README: all listed values are machine-learned estimates of what the stated method would give and should not be cited as calculations or measurements. Some random noise has been added.

Applied to a single N atom replacing Si and In substituting for Si in adjacent positions in the silicon lattice, surrogate HSE06 gives the neutral-pair binding energy (positive when the pair is more stable than its separate neutral parts) as about 2.30 eV.
Next is the 1NN complex of a single Ca atom replacing Ge with a single In atom replacing Ge in germanium, where surrogate HSE06 puts the pair binding energy (neutral charge states, negative if unbound) at about 0.5 eV.
The surrogate HSE06 value of the binding energy (drop in energy from two distant neutral defects to one neutral pair) for Si (Fd-3m) containing the Sn_Si substitutional defect and Sn at a site normally held by Si as nearest neighbours is 0.2 eV.
Surrogate HSE06 | Hf at an interstitial site next to one N atom in place of a host Ge atom in germanium | binding energy (neutral pair relative to its separate neutral parts, positive if bound) | 2.7 eV
The surrogate HSE06 number for the defect binding energy (pair and separate parts all uncharged, positive means bound) of the nearest-neighbour pair of the Li_i defect and Na at an interstitial site in germanium is about 0.5 eV.
The surrogate HSE06 data give the overall binding energy for a cluster of one As and three Ga substituted next to a vacancy in Ge (Fd-3m) (remark: all defects neutral) as 3.0 eV.
The entry for the Au interstitial and Ti on the Si sublattice on neighbouring sites in silicon records the surrogate HSE06 defect-pair binding energy (all species neutral, positive for attraction) as 3.0 eV.
Here the total binding energy (energy released on assembling the neutral cluster from isolated neutral defects) for a vacancy with one Be and three B on neighbouring lattice sites in silicon is given by surrogate HSE06 as 3.3 eV.
Within the surrogate HSE06 approximation, the defect-pair binding energy (all species neutral, positive for attraction) for C at an interstitial site with Ta on the Ge sublattice as its nearest neighbour in SiGe, ordered as zinc blende (the real alloy is random) takes the value about 2.8 eV.
In this work, the pair dissociation energy (energy needed to split the neutral pair into isolated neutral defects) for the nearest-neighbour configuration of the Ca_Ge substitutional defect and Ru at an interstitial site in germanium at the surrogate HSE06 level is about 2.11 eV.
Using surrogate HSE06, we find that the incremental interstitial binding energy for the complex formed when B at an interstitial site joins a dopant-vacancy complex of composition Se3V in Ge (Fd-3m) (remark: all defects neutral) is about 1.2 eV.
Method: surrogate HSE06; property: binding energy (energy released when two neutral defects form a neutral pair); structure: a pair of adjacent defects in SiGe, ordered as zinc blende (the real alloy is random) comprising Ga substituting for Si and an interstitial Co atom; value: about 1.3 eV.
[surrogate HSE06] The binding energy (drop in energy from two distant neutral defects to one neutral pair) for Si (Fd-3m) with Ti at an interstitial site sitting right next to an extra Zr atom between lattice sites is about 1.4 eV.
For Ni substituting for Si adjacent to the B interstitial in SiGe, ordered as zinc blende (the real alloy is random) (remark: all defects neutral), surrogate HSE06 gives the defect-pair binding energy as 3.74 eV.
